Predictions of a model fitted to DFT

When Bi on Ge's site in Be2Ge2AsP3 (C2) (in the growth that favours it most) is calculated with ML-r²SCAN with HSE06 band edges (remark: further charges may be stable), the midgap formation energy is 1.91 eV.